formula, symmetry, theory, CBM effective mass [mₑ]
monoclinic Zn3Al2Se6, "C2, monoclinic", "ML-r2SCAN, without spin-orbit coupling, over all directions", 0.191
monoclinic Zn2Sc2O5, "Pc, monoclinic", ML-r2SCAN, 0.49
CdAl4P4Se, R3m, "ML-HSE06 with spin-orbit coupling where it matters, over all directions", 0.45
NaBa2ReO6, P21/c, ML-r2SCAN, 1.27
monoclinic LiCr5Si8O24, "C2, monoclinic", ML-r2SCAN, 14.6
monoclinic YAlB2O6, "C2/c, monoclinic", ML-r2SCAN, 1.87
BaZn3Hg21Pb7S32, I-4, ML-r2SCAN+rVV10, 0.32
Sr8AgBi5, I-4, ML-r2SCAN+rVV10, 1.69